Estimated by a model fitted to DFT

According to ML-predicted HSE06, a single Mn atom replacing Zn and the Se-on-O substitution side by side in InGaZnO4 [P2/m] (an ordered alloy) has a Fermi-level-dependent binding energy at the valence band's top of -1.09 eV.
According to ML-predicted HSE06, the nearest-neighbour configuration of an empty N lattice site and the W-on-Al substitution in wurtzite AlN [P63mc] has a reaction energy gain for W_Al(0) + v_N(+1) → W_Al–v_N(+1) of 1.78 eV.
According to estimated HSE06, Fe occupying one Sn site adjacent to a single Co interstitial in romarchite (SnO) has an equilibrium binding energy at the valence band's top of -0.07 eV.
At the ML-HSE06 level, Ga on P's site next to N on P's site in zinc-blende InP shows a binding energy of the neutral pair of 0.38 eV.
At the ML-HSE06 level, the S_Se substitutional defect directly beside substitutional Ca on the W site in 2H-WSe2 shows a binding energy of the pair in charge state -2 of 0.28 eV.
According to ML-predicted HSE06, the Ti_Cd-O_i pair in zinc-blende CdTe has a neutral binding energy of 0.33 eV.
According to surrogate HSE06, the Cl_i-Ni_i pair in silicon has a binding energy with pair and constituents neutral of 0.32 eV.
At the ML-predicted HSE06 level, Ti at a Hf site paired with a Mn_i interstitial in monoclinic HfO2 [P21/c] shows a binding energy (attraction positive) for Ti_Hf(-1) + Mn_i(0) → Ti_Hf–Mn_i(-1) of 0.62 eV.